Machine-learning estimates, not calculations

ML-hybrid DFT (HSE06) run on MgO (Fm-3m), As on O's site next to Na on Mg's site finished: Eb (positive if bound) for (As(O)–Na(Mg))[5+] formed from As(O)[5+] + Na(Mg)[0] = 2.57 eV
ML-predicted hybrid DFT (HSE06) run on ferroelectric orthorhombic hafnia, Hf-site Si complexed with Be at an interstitial site finished: Eb (positive if bound) for (Si(Hf)–Be(i))[0] formed from Si(Hf)[0] + Be(i)[0] = 1.7 eV
ML-estimated hybrid DFT (HSE06) run on monoclinic zirconium dioxide, O vacancy complexed with N at an interstitial site finished: Eb (positive if bound) for neutral pair from neutral constituents = 4.26 eV
ML-estimated hybrid DFT (HSE06) run on HfZrO4 (Pc), Cd on Hf's site next to S on O's site, an ordered alloy finished: Eb (positive if bound) for (Cd(Hf)–S(O))[4-] formed from Cd(Hf)[2-] + S(O)[2-] = 0.74 eV
surrogate hybrid DFT (HSE06) run on wurtzite aluminum nitride, Al-site Zn complexed with the N self-interstitial finished: Eb (positive if bound) for neutral pair from neutral constituents = 2.41 eV
ML-predicted hybrid DFT (HSE06) run on 4H-silicon carbide (P63mc, No. 186), Si-site Bi complexed with Si-site Sn finished: Eb (positive if bound) for (Bi(Si)–Sn(Si))[-] formed from Bi(Si)[-] + Sn(Si)[0] = -0.1 eV
ML-predicted hybrid DFT (HSE06) run on beta-Si3N4 (P63/m), B on Si's site next to Sr on Si's site finished: Eb (positive if bound) for (B(Si)–Sr(Si))[2-] formed from B(Si)[-] + Sr(Si)[-] = 0.55 eV
surrogate hybrid DFT (HSE06) run on anatase TiO2 (I41/amd), Li on Ti's site next to N on O's site finished: Eb (positive if bound) for neutral pair from neutral constituents = 3.87 eV
estimated hybrid DFT (HSE06) run on α-quartz silica, Si-site As complexed with Li at an interstitial site finished: Eb (positive if bound) for (As(Si)–Li(i))[2+] formed from As(Si)[+] + Li(i)[+] = -1.31 eV
ML-hybrid DFT (HSE06) run on theta-aluminum oxide, Al-site Si complexed with Fe at an interstitial site finished: Eb (positive if bound) for (Si(Al)–Fe(i))[3+] formed from Si(Al)[+] + Fe(i)[2+] = -0.98 eV
estimated hybrid DFT (HSE06) run on wurtzite zinc oxide (P63mc, No. 186), Zn-site K complexed with O-site Se finished: Eb (positive if bound) for neutral pair from neutral constituents = 1.12 eV
ML-hybrid DFT (HSE06) run on zinc-blende InP (F-43m), Sn on In's site next to interstitial Cu finished: Eb (positive if bound) for (Sn(In)–Cu(i))[0] formed from Sn(In)[+] + Cu(i)[+] + 2 e⁻ = -0.29 eV
estimated hybrid DFT (HSE06) run on CuAu-I ordered InGaAs2 (P-4m2), O on As's site next to a vacancy of In, an ordered alloy finished: Eb (positive if bound) for neutral pair from neutral constituents = 1.77 eV
ML-estimated hybrid DFT (HSE06) run on hexagonal boron nitride, B-site Lu complexed with B-site Si finished: Eb (positive if bound) for (Lu(B)–Si(B))[+] formed from Lu(B)[0] + Si(B)[+] = 0.51 eV
ML-predicted hybrid DFT (HSE06) run on hexagonal gallium nitride, Ga-site Sr complexed with Cr at an interstitial site finished: Eb (positive if bound) for neutral pair from neutral constituents = 3.01 eV
ML-predicted hybrid DFT (HSE06) run on sinoite (disilicon dinitride oxide), O-site Cl complexed with a Si vacancy finished: Eb (positive if bound) for (Cl(O)–V(Si))[2-] formed from Cl(O)[+] + V(Si)[3-] = 4.99 eV